# A fitted model's guesses for real and hypothetical materials

Fe2Ge2S7 (space group P21/c), (10-1) surface | ML-DFT-r2SCAN | VBM depth below vacuum: 6.17 eV
(210)-oriented Sr₂OCN₂ surface (space group Pnma) | ML-r²SCAN+rVV10 | VBM depth below vacuum: 4.50 eV
(110)-oriented CdTb₂Te₄ surface (space group Fd3̄m) | ML-DFT-r2SCAN (remark: 4f levels left out) | VBM depth below vacuum: 5.20 eV
Rb2CaP4O12 (space group I-4), (110) surface | ML-DFT-r2SCAN | VBM depth below vacuum: 6.59 eV
(110)-oriented Sn₄Ba₃H₂ surface (space group C2/c) | ML-DFT-r2SCAN | VBM depth below vacuum: 3.58 eV
Fr2PbO2 (space group Immm), (011) surface | ML-DFT-r2SCAN | VBM depth below vacuum: 2.61 eV
Tl3MgBr5 (space group I4/mcm), (100) surface | ML-DFT-r2SCAN | VBM depth below vacuum: 6.31 eV
(112̄)-oriented Ca₅Ge₂N₆ surface (space group C2/m) | ML-DFT-r2SCAN | VBM depth below vacuum: 3.39 eV
(103)-oriented ScCsO₂ surface (space group I4̄2d) | ML-DFT-r2SCAN | VBM depth below vacuum: 3.42 eV
Na3Li3Ce4In2S12 (space group P-1), (111) surface | ML-DFT-r2SCAN | VBM depth below vacuum: 3.55 eV
(311̄)-oriented Ga₃₂O₄₇Se surface (space group C2) | ML-DFT-r2SCAN | VBM depth below vacuum: 6.67 eV
(0001)-oriented ThLi₂P₂ surface (space group P3̄m1) | ML-DFT-r2SCAN | VBM depth below vacuum: 3.69 eV
(001)-oriented PdK₂F₄ surface (space group C2/m) | ML-r²SCAN+rVV10 | VBM depth below vacuum: 5.52 eV
Li6Mg3CrGe2O12 (space group P1), (1-10) surface | ML-r²SCAN+U | VBM depth below vacuum: 4.53 eV
(221̄)-oriented Ta₂Tl₄Se₁₁ surface (space group C2) | ML-DFT-r2SCAN | VBM depth below vacuum: 5.18 eV
(0001)-oriented SnCaTeO₆ surface (space group P312) | ML-DFT-r2SCAN | VBM depth below vacuum: 5.62 eV